Estimates for ideal, clean interfaces

Formula; Theory; Remark; W_sep [J m⁻²]
Pm-3m LuMg(100) on Im-3m V(110); estimated r2SCAN+rVV10; -; 3.18
tetragonal Th2N2Te(103)/cubic SnF3(110) interface; estimated r2SCAN+rVV10; -; 1.18
TiN(001) deposited on LaB6(111); estimated r2SCAN+rVV10; this method has passed no lab check, and failed one on pairs that react; 0.96
bcc V(100)/monoclinic MgWO4(010) interface; estimated r2SCAN+rVV10; this method failed a lab check: work of separation; 1.93
tetragonal Pd4Se(001)/rhombohedral GeSb2Te4(0001) interface; estimated r2SCAN+rVV10; this method failed a lab check: work of separation; 1.86
L12 ThRh3(110)/monoclinic CoGe(110) interface; estimated r2SCAN+rVV10; -; 4.11
kesterite Cu2ZnGeTe4(001)/orthorhombic BiInO3(110) interface; estimated r2SCAN+rVV10; -; 0.97
delafossite PtCoO2(0001)/cubic NdB6(111) interface; estimated r2SCAN+rVV10; -; 4.82
P42/mnm MnF2(100) on F-43m ThNiSn(110); estimated r2SCAN+rVV10; -; 1.55
cubic Nb3Sn(110)/face-centered cubic Ag(110) interface; estimated r2SCAN+rVV10; -; 2.93
cubic Ni3Ge(110)/body-centered tetragonal In(001) interface; estimated r2SCAN+rVV10; -; 3.09
TiSi2-type RuAl2(101)/orthorhombic Ca2Si(001) interface; estimated r2SCAN+rVV10; -; 1.77
P63/mcm Nb5N6(10-10) on P4/nmm BiOF(001); estimated r2SCAN+rVV10; this method failed a lab check: work of separation; 1.64
P63/mmc Ru(10-10) on I-42d ZnSnAs2(110); estimated r2SCAN+rVV10; this method failed a lab check: work of separation; 2.81
cubic ZrRu(111)/α-GaGeTe(0001) interface; estimated r2SCAN+rVV10; this method failed a lab check: work of separation; 1.94
C2/m Pt3Si(10-1) on Im-3m Ta(110); estimated r2SCAN+rVV10; -; 4.89
cubic BAs(100)/tetragonal RuIn3(001) interface; estimated r2SCAN+rVV10; -; 1.77
Pm-3m YAg(111) on R-3m PtTe(0001); estimated r2SCAN+rVV10; -; 1.85
β-Ta2N(10-10)/hexagonal Ru(10-10) interface; estimated r2SCAN+rVV10; -; 4.96
cubic PdCu3(110)/face-centered cubic Ag(110) interface; estimated r2SCAN+rVV10; -; 2.45
CoAl(110) deposited on YB-ended YB2(11−21); estimated r2SCAN+rVV10; this method has passed no lab check, and failed one on pairs that react; 3.39
Pm-3m TbZn(111) on P4/mmm NbRu(110); estimated r2SCAN+rVV10; -; 3.45
bcc Nb(100)/layered antiperovskite Na4OI2(001) interface; estimated r2SCAN+rVV10; this method failed a lab check: work of separation; 0.53
cubic YP(100)/fcc Cu(100) interface; estimated r2SCAN+rVV10; -; 1.92